Properties predicted by machine learning:

When 2L-B2S2O9 is calculated with ML-r2SCAN+rVV10 (remark: this method failed a lab check), the work of separation is 0.239 J/m². We ran ML-r2SCAN+rVV10 on 2L-SnTe (remark: this method failed a lab check) and found that its work of separation is 0.387 J/m². When 2L-Th2PtS6 is calculated with ML-r2SCAN+rVV10 (remark: this method failed a lab check), the work of separation is 0.344 J/m². We ran ML-r2SCAN+rVV10 on 2L-Ni(OH)2 (remark: this method failed a lab check) and found that its work of separation is 0.643 J/m².